Formula; Theory; Valence offset (film less substrate) [eV]
LaCuO₂(01-12)/Sr₃GaN₃(0001) heterojunction; ML-r2SCAN+rVV10 with HSE06 band edges; -0.81
KCl(100)/SrTiO₃(100) heterojunction, fit 2; ML-r2SCAN+rVV10 with HSE06 band edges; -0.50